Estimated by a model fitted to DFT

Within ML-predicted r²SCAN+rVV10, fluorite-type radium fluoride (111) on a hexagonal zinc sulfide (0001)B substrate is found to have a work per unit area to separate the interface into two free surfaces of 0.91 J m⁻².

I4/m Ti5Te4(110) on I4/mmm SrGa4(103) was studied in ML-predicted r²SCAN+rVV10, where its work per unit area to separate the interface into two free surfaces equals 0.92 J m⁻².

Within ML-predicted r²SCAN+rVV10, R-3m NaLuS2(10-14) on P21/c Bi2O3(10-1) is found to have a work per unit area to separate the interface into two free surfaces of 0.62 J m⁻².

cubic Pd13Te3 (111) on a tetragonal Zr2Ni (110) substrate was studied in ML-predicted r²SCAN+rVV10, where its work per unit area to separate the interface into two free surfaces equals 4.52 J m⁻².

orthorhombic chromium monoboride (010) on a tetragonal dititanium nitride (110) substrate was studied in ML-predicted r²SCAN+rVV10, where its work per unit area to separate the interface into two free surfaces equals 5.43 J m⁻².

Within ML-predicted r²SCAN+rVV10, Fd-3m NdPt2(111) on C2/c Pd5B2(100) is found to have a work per unit area to separate the interface into two free surfaces of 3.32 J m⁻².

Within ML-predicted r²SCAN+rVV10, monoclinic niobium diantimonide (20-1) on a hexagonal hafnium (0001) substrate is found to have a work per unit area to separate the interface into two free surfaces of 2.99 J m⁻².

Within ML-predicted r²SCAN+rVV10, orthorhombic PtGeSe (010) on a cubic NbRuSb (100) substrate is found to have a work per unit area to separate the interface into two free surfaces of 2.24 J m⁻².

Ibam Ti6Ge5(011) on Pnma GeSe(100) was studied in ML-predicted r²SCAN+rVV10 (remark: this method failed a lab check: work of separation), where its work per unit area to separate the interface into two free surfaces equals 1.94 J m⁻².

Within ML-predicted r²SCAN+rVV10, Fm-3m LaBi(100) on Pm-3m PdCu3(100) is found to have a work per unit area to separate the interface into two free surfaces of 1.96 J m⁻².

Within ML-predicted r²SCAN+rVV10, Cmcm CaPtO3(110) on R3m GeTe(11-20) is found to have a work per unit area to separate the interface into two free surfaces of 1.72 J m⁻².

Within ML-predicted r²SCAN+rVV10, I4/mcm Cr5B3(101) on Pm-3n Nb3Te(110) is found to have a work per unit area to separate the interface into two free surfaces of 5.67 J m⁻².

monoclinic Ni3Sn4 (20-1) on a fcc lead (111) substrate was studied in ML-predicted r²SCAN+rVV10, where its work per unit area to separate the interface into two free surfaces equals 1.61 J m⁻².

Within ML-predicted r²SCAN+rVV10, Pm-3m RuAl(110) on R-3m RbYS2(11-20) (remark: this method failed a lab check: work of separation) is found to have a work per unit area to separate the interface into two free surfaces of 1.19 J m⁻².

Within ML-predicted r²SCAN+rVV10, cubic Cu3Au (100) on a hcp lutetium (10-10) substrate is found to have a work per unit area to separate the interface into two free surfaces of 3.44 J m⁻².

titanium disilicide (001) [Cmcm] on a tetragonal dimolybdenum boride (101) substrate was studied in ML-predicted r²SCAN+rVV10, where its work per unit area to separate the interface into two free surfaces equals 3.95 J m⁻².

Within ML-predicted r²SCAN+rVV10, hexagonal SrPd5 (10-10) on an orthorhombic SrSn (010) substrate is found to have a work per unit area to separate the interface into two free surfaces of 2.27 J m⁻².

trigonal Ni2In3 (01-11) on a hexagonal Pm (0001) substrate was studied in ML-predicted r²SCAN+rVV10, where its work per unit area to separate the interface into two free surfaces equals 2.45 J m⁻².

Cmcm CaPtO3(010) on P21/c Ba2TiO4(001) was studied in ML-predicted r²SCAN+rVV10, where its work per unit area to separate the interface into two free surfaces equals 2.44 J m⁻².

Within ML-predicted r²SCAN+rVV10, tetragonal yttrium tetraboride (100) on a tetragonal V3B2 (100) substrate is found to have a work per unit area to separate the interface into two free surfaces of 3.55 J m⁻².

Within ML-predicted r²SCAN+rVV10, ZrSi2-type hafnium digermanide (010) on a cubic SrN2O6 (100) substrate (remark: this method failed a lab check: work of separation) is found to have a work per unit area to separate the interface into two free surfaces of 3.56 J m⁻².

cubic LaPd3 (100) on a tetragonal Hf3Te2 (001) substrate was studied in ML-predicted r²SCAN+rVV10, where its work per unit area to separate the interface into two free surfaces equals 1.37 J m⁻².

Within ML-predicted r²SCAN+rVV10, cubic trivanadium silicide (110) on a cubic ZrMo2 (111) substrate is found to have a work per unit area to separate the interface into two free surfaces of 5.39 J m⁻².

Within ML-predicted r²SCAN+rVV10, orthorhombic iridium monosilicide (101) on a cubic cobalt monosilicide (110) substrate is found to have a work per unit area to separate the interface into two free surfaces of 3.25 J m⁻².

Within ML-predicted r²SCAN+rVV10, cubic indium arsenide (110) on an orthorhombic Sr2SnS4 (100) substrate is found to have a work per unit area to separate the interface into two free surfaces of 0.53 J m⁻².

Within ML-predicted r²SCAN+rVV10, Al3Sc (111) bonded to Li-terminated lithium aluminate (101) (remark: this method failed a lab check: a work of adhesion's change between two substrates) is found to have a reversible work per unit area to separate the interface into two free surfaces of 0.88 J m⁻².

Within ML-predicted r²SCAN+rVV10, hexagonal cadmium (10-10) on an antifluorite magnesium silicide (110) substrate (remark: this method failed a lab check: work of separation) is found to have a work per unit area to separate the interface into two free surfaces of 1.19 J m⁻².

Within ML-predicted r²SCAN+rVV10, rhombohedral gallium fluoride (01-12) on an orthorhombic Sr3GeO (010) substrate is found to have a work per unit area to separate the interface into two free surfaces of 2.32 J m⁻².

Within ML-predicted r²SCAN+rVV10, Fm-3m CoSi2(111) on P41212 TeO2(110) (remark: this method failed a lab check: work of separation) is found to have a work per unit area to separate the interface into two free surfaces of 1.8 J m⁻².

TiAl(101) on SrF2(110) (fluorite structure) was studied in ML-predicted r²SCAN+rVV10 (remark: this method failed a lab check: a work of adhesion's change between two substrates), where its reversible work per unit area to separate the interface into two free surfaces equals 0.65 J m⁻².

Within ML-predicted r²SCAN+rVV10, tetragonal Sr2Nb5O9 (001) on a cubic YPt3 (100) substrate is found to have a work per unit area to separate the interface into two free surfaces of 2.56 J m⁻².

Within ML-predicted r²SCAN+rVV10, tetragonal yttrium tetraboride (001) on an orthorhombic platinum dioxide (110) substrate (remark: this method failed a lab check: work of separation) is found to have a work per unit area to separate the interface into two free surfaces of 5.5 J m⁻².